Task: estimate the ML-r2SCAN with HSE06 band edges result for the Nb3Rh–Ge (001) interface (remark: this method failed a lab check).
Answer: electron barrier 0.52 eV

Task: estimate the ML-r2SCAN with HSE06 band edges result for the Mo3Ga–Ge (001) interface (remark: this method failed a lab check).
Answer: electron barrier 0.57 eV